# Output of a DFT surrogate for known or invented materials

We ran ML-r2SCAN with HSE06's shift on amorphous Al67Sr33 oxide (remark: a learned potential made the glass; this method failed a lab check) and found that its estimated optical band gap (Tauc) is 5.2 eV. We ran ML-HSE06+SOC on the In<sub>0.8125</sub>Ga<sub>0.1875</sub>As<sub>0.3125</sub>P<sub>0.6875</sub>–In<sub>0.5625</sub>Ga<sub>0.4375</sub>As<sub>0.8125</sub>Sb<sub>0.1875</sub> heterointerface, strained to InP (110) (remark: this method failed a lab check) and found that its CBM of the second layer relative to the first layer is -0.1 eV. When Sc2Mn2GeSiSr in Cm is calculated with ML-r²SCAN, the bulk modulus K is 63 GPa. We ran ML-r²SCAN on a dilute Co solute in Ir in #225 and found that its impurity solution energy relative to its pure element is 0.1 eV. We ran ML-r²SCAN on Co<sub>7</sub>Sn<sub>4</sub>Ru<sub>12</sub>Pt in #123 and found that its ħω_p is 3.5 eV. When a-Ca<sub>56</sub>Ta<sub>29</sub>Ga<sub>15</sub> is calculated with ML-r²SCAN (remark: a learned potential made the glass), the energy of formation is 0.2 eV per atom. When Ti<sub>22</sub>Ta<sub>2</sub>O<sub>49</sub> in #25 is calculated with ML-r2SCAN, quasi-harmonic to first order, the r2SCAN-calculated average linear thermal expansivity at T = 300 K is 6 ppm/°C. We ran ML-HSE on Cu<sub>2</sub>Ga<sub>2</sub>O<sub>5</sub> in #36 and found that its electronic dielectric constant is 3.8. We ran ML-r²SCAN on SrCa<sub>4</sub>Co<sub>2</sub>N<sub>4</sub> in #130 and found that its rigidity modulus is 39 GPa. We ran ML-r²SCAN on Sc<sub>2</sub>Mg<sub>3</sub>Ti<sub>4</sub> in #164 and found that its estimated band-gap energy is 0.0 eV. We ran ML-r2SCAN+rVV10 on melt-quenched amorphous Si<sub>78</sub>C<sub>6</sub>H<sub>9</sub>N<sub>7</sub> (2.494 g/cm3) (remark: a learned potential made the glass) and found that its Young's modulus E is 130 GPa. When In<sub>2</sub>GaAlS<sub>4</sub> in #82 is calculated with ML-r2SCAN+rVV10, the bulk modulus K is 34 GPa.